{"compound": "Fm-3m Cu(111) on R-3 TiNb3O6(10-11)", "method": "ML-r2SCAN+rVV10", "remark": "this method failed a lab check", "work of separation [J/m²]": 1.15}
{"compound": "NbNi₂Sc", "space_group": "R3", "method": "ML-r²SCAN", "remark": "without LO-TO splitting", "highest zone-center phonon [cm⁻¹]": 273}
{"compound": "AsSeZr", "space_group": "Immm", "system": "neutral vacant Se site (Va(Se)), Se-rich", "method": "ML-r²SCAN", "formation energy [eV]": 2.96}
{"compound": "Na₂O₆OsZr", "space_group": "Fm3̄m", "method": "ML-r²SCAN", "predicted band gap [eV]": 0.00}
{"compound": "tetragonal Sn(101)/orthorhombic AlGaN₂(010) [wurtzite (10-10)] Schottky contact", "method": "ML-r2SCAN+rVV10 with HSE06 band edges", "remark": "this method failed a lab check", "electron barrier [eV]": 1.89}
{"compound": "Rb5Te3", "space_group": "I4/m", "method": "ML-r²SCAN", "shear modulus [GPa]": 7.3}
{"compound": "Cr(110)–Ti-terminated Ti₅Si₃(0001) interface", "method": "ML-r2SCAN+rVV10", "remark": "this method failed a lab check", "work of separation [J/m²]": 3.32}
{"compound": "Sr5Ti4HfN10", "space_group": "P4/n", "method": "ML-r²SCAN", "predicted band gap [eV]": 1.45}
{"compound": "β-Al0.75In0.5Ga0.75O3/β-Al0.5Ga1.5O3 on β-Al0.5In0.25Ga1.25O3(−201)", "method": "an ML model of a dielectric-dependent hybrid + SOC", "remark": "this method failed a lab check", "hole barrier from the first layer into the second [eV]": 0.27}
{"compound": "Ba₄CaO₂₈PdSb₄Si₈", "space_group": "Fmm2", "method": "ML-PBE0", "predicted band gap [eV]": 4.23}
{"compound": "In6Fe2Ge2MoPt2", "space_group": "R3", "method": "ML-r²SCAN", "plasma frequency [eV]": 2.05}
{"compound": "La₈O₈STe₃", "space_group": "P1̄", "system": "(111) slab", "method": "ML-r2SCAN+rVV10", "ionization energy [eV]": 4.12}
{"compound": "1L MoS₂ in contact with Cu₃Au(111)", "method": "ML-r2SCAN+rVV10 with HSE06 band edges", "remark": "this method failed a lab check", "electron barrier [eV]": 0.50}
{"compound": "a-HfAlLaOx (Hf:Al:La = 51:27:22)", "method": "ML-r2SCAN+rVV10", "remark": "a learned potential made the glass", "Young's modulus [GPa]": 125}
{"compound": "C₃Ca₂CdO₉", "space_group": "P3̄c1", "method": "ML-r²SCAN", "mean lattice thermal conductivity with one isotope of each element at 300 K by the Boltzmann equation in r2SCAN [W/(m K)]": 2.32}
{"compound": "CoNi4", "space_group": "I4/m", "system": "(121) surface", "method": "an ML model of the study of adsorption in HSE06+D4 (starting from r2SCAN's structures)", "adsorption energy of Cl by HSE06+D4 [eV]": -1.41}
{"compound": "PdSi₄", "space_group": "P2₁/c", "method": "ML-r²SCAN", "bulk modulus [GPa]": 115}
{"compound": "CuGa₄La₅", "space_group": "P4/mmm", "method": "ML-r2SCAN, quasi-harmonic to first order", "mean linear thermal expansion at 300 K by r2SCAN [10⁻⁶/K]": 14.2}
{"compound": "AgInMgTe₃", "space_group": "C222₁", "method": "ML-r²SCAN", "shear modulus [GPa]": 13.6}
{"compound": "Au₂CsLuSb₂", "space_group": "P6₃/mmc", "system": "(101̄2) slab", "method": "ML-r²SCAN", "work function [eV]": 3.58}
{"compound": "As₆GeTc", "space_group": "Imm2", "system": "(101) slab", "method": "ML-r²SCAN", "surface energy [J/m²]": 0.66}
{"compound": "CeHfN₄Sr₂", "space_group": "Pmma", "system": "(100) slab", "method": "ML-r²SCAN", "ionization energy [eV]": 2.83}
{"compound": "AsGaSZn", "space_group": "R3m", "method": "ML-r2SCAN+rVV10", "mean lattice thermal conductivity with one isotope of each element at 300 K by the Boltzmann equation in r2SCAN [W/(m K)]": 21.9}
{"compound": "Al₃RuSr₄", "space_group": "Pmm2", "method": "ML-r²SCAN", "bulk modulus [GPa]": 30.7}